ML-DFT (r2SCAN) gives Sn0.66In0.34O1.83 glass (remark: a learned potential made the glass) a dielectric constant κ (static) of 15.2.
ML-DFT (r2SCAN) gives Ta0.44W0.35Ti0.21O2.57 glass (remark: a learned potential made the glass) a dielectric constant κ (static) of 16.7.